formula	symmetry	system	theory	remark	result
Cd4 I2 Te3	I$\bar{4}$m2	-	ML-r2SCAN+D4	-	estimated E$_{gap}$ 1.62 eV
NaLiH6C8O8	Pbcm	-	ML-r2SCAN+rVV10	-	effective mass (holes) 4.6 m_e
Ag1 Lu1 O2	R$\bar{3}$m	native O interstitial (O$_{i}$)	ML-r2SCAN with HSE06 band edges	further charges may be stable	(+/0) thermodynamic transition level above the valence band edge 0.68 eV
Al31 O48 Re1	R3	-	ML-HSE06	-	estimated E$_{gap}$ 2.28 eV
amorphous As30Si8Se53Te9	-	-	ML-HSE06	a learned potential made the glass	estimated E$_{g}$ excluding tail states 2.18 eV
film of NbAs(001) [I4$_{1}$md] on Si$_{3}$Ge(112) [P$\bar{4}$m2] [diamond structure (110)], lattice match 3	-	-	ML-r2SCAN+rVV10 with HSE06 band edges	this method failed a lab check	electron Schottky barrier 0.49 eV
silicon(IV) selenide (SiSe$_{2}$)	Cmc2$_{1}$	(110) face, from the bulk band edges	ML-r2SCAN+rVV10	-	ionization potential (IP) 5.74 eV
C9 Hg6 Ir2 S9 Sc19 Se2	C2/c	-	ML-r2SCAN	-	plasma frequency ω$_{p}$ 1.97 eV